Estimates, from a fitted model

Table. ML-estimated refractive index.
Rb4Bi2CdCl12, 1.79
La2.65Ca0.35OsO7, 2.32
Fe3ScBr3F6, 1.69
Na0.98Fe0.31Co0.69O2, 2.27
monoclinic YbGd3Al4O12 (C2/c), 1.94
In1.8Cu0.13S2.87, 2.70
Ba2FeSbO6, 2.19
BaPtSi2O7, 1.86